Surrogate-model predictions

| Crystal | Method | Remark | W$_{sep}$ [J m-2] |
|---|---|---|---|
| Aea2 Si2CN4(100) on Fm-3m Mg2Sn(110) | ML-r2SCAN+rVV10 | - | 1.26 |
| P213 RhSi(110) on R-3m NaYS2(10-14) | ML-r2SCAN+rVV10 | this method failed a lab check: work of separation | 0.75 |
| P4/mmm FePt(001) on an I4/mcm Ta$_2$B(001) substrate | ML-r2SCAN+rVV10 | - | 5.32 |
| Pm-3m BaMoO3(110) on P6/mmm TaB2(0001) | ML-r2SCAN+rVV10 | - | 2.51 |
| Fm$\bar{3}$m ThP(100) on a P4$_2$/mnm IrO$_2$(110) substrate | ML-r2SCAN+rVV10 | - | 3.46 |
| P$\bar{3}$m1 MgBe$_2$N$_2$(0001) on a Pa$\bar{3}$ ZnSe$_2$(100) substrate | ML-r2SCAN+rVV10 | - | 0.34 |
| Cmcm LaRh(010) on a P6/mmm MgB$_2$(10$\bar{1}$1) substrate | ML-r2SCAN+rVV10 | - | 1.91 |
| P4$_1$32 Mo$_3$Al$_2$C(100) on an I4$_1$/amd Sn(100) substrate | ML-r2SCAN+rVV10 | - | 2.35 |
| Pnma CaSnO$_3$(010) on a R$\bar{3}$c Al$_2$O$_3$(0001) substrate | ML-r2SCAN+rVV10 | - | 2.36 |
| P63mc Ru7B3(0001) on Fm-3m CaF2(111) | ML-r2SCAN+rVV10 | this method failed a lab check: work of separation | 1.06 |
| P6/mmm NdGa$_2$(0001) on a P4/mbm YB$_4$(001) substrate | ML-r2SCAN+rVV10 | - | 3.75 |
| Fm$\bar{3}$m Rh(100) on a P$\bar{6}$2m TaN(10$\bar{1}$0) substrate | ML-r2SCAN+rVV10 | - | 4.68 |
| Pm$\bar{3}$m Pd$_3$Sn(111) on a R$\bar{3}$m YOF(0001) substrate | ML-r2SCAN+rVV10 | this method failed a lab check: work of separation | 0.41 |
| Cmcm TiSi$_2$(010) on a C2/c Ta$_6$S(10$\bar{1}$) substrate | ML-r2SCAN+rVV10 | - | 3.79 |
| P6$_3$/mcm Hf$_5$Si$_3$(10$\bar{1}$0) on a P6/mmm ScB$_2$(0001) substrate | ML-r2SCAN+rVV10 | - | 5.54 |
| Pa-3 MgTe2(100) on I-42d SiO2(100) | ML-r2SCAN+rVV10 | - | 1.72 |
| I4/mcm Ta$_2$B(101) on a Pnma CaSnO$_3$(001) substrate | ML-r2SCAN+rVV10 | this method failed a lab check: work of separation | 3.73 |
| R$\bar{3}$m LaCuO$_2$(01$\bar{1}$2) on an I4/mmm Sr$_3$Ti$_2$O$_7$(001) substrate | ML-r2SCAN+rVV10 | - | 1.08 |
| Pm$\bar{3}$m TiRu(110) on a P6$_3$/mmc CuS(0001) substrate | ML-r2SCAN+rVV10 | - | 3.42 |
| I4/mcm Ir$_3$Si(110) on a P6/mmm YSi$_2$(11$\bar{2}$0) substrate | ML-r2SCAN+rVV10 | - | 4.66 |
| Li-terminated LiAlO$_2$(101) with a Na(110) overlayer | ML-r2SCAN+rVV10 | this method failed a lab check: a work of adhesion's change between two substrates | 0.42 |
| R$\bar{3}$ Pd$_{20}$Te$_7$(11$\bar{2}$0) on a Fdd2 Ag$_2$O$_3$(010) substrate | ML-r2SCAN+rVV10 | this method failed a lab check: work of separation | 2.61 |
| P6$_3$/mmc Ti$_2$GaC(0001) on an Im$\bar{3}$m Fe(110) substrate | ML-r2SCAN+rVV10 | - | 4.9 |
| Fm-3m Co2MnSi(111) on Im-3m Li(100) | ML-r2SCAN+rVV10 | - | 2.64 |
| Fm$\bar{3}$m PtSn$_2$(110) on a Pm$\bar{3}$m TmTl(111) substrate | ML-r2SCAN+rVV10 | - | 2.02 |
| Pm$\bar{3}$n Nb$_3$Sn(100) on a P6$_3$mc ZnO(10$\bar{1}$0) substrate | ML-r2SCAN+rVV10 | this method failed a lab check: work of separation | 2.44 |
| Im$\bar{3}$m W(111) on a Fm$\bar{3}$m KF(100) substrate | ML-r2SCAN+rVV10 | this method failed a lab check: work of separation | 0.7 |
| C2/c MgGeO$_3$(11$\bar{1}$) on an I4/mcm CsN$_3$(100) substrate | ML-r2SCAN+rVV10 | - | 0.77 |
| Fddd InOF(101) on a Fm$\bar{3}$m LiI(110) substrate | ML-r2SCAN+rVV10 | - | 0.83 |
| Fd$\bar{3}$m Bi$_2$Ru$_2$O$_7$(100) on a Fm$\bar{3}$m YB$_{12}$(100) substrate | ML-r2SCAN+rVV10 | - | 2.94 |
| Fm-3m SrS(100) on C2/m Zn2V2O7(110) | ML-r2SCAN+rVV10 | - | 0.72 |
| Fm-3m ZrC(100) on R-3 Y6WO12(01-12) | ML-r2SCAN+rVV10 | this method failed a lab check: work of separation | 1.29 |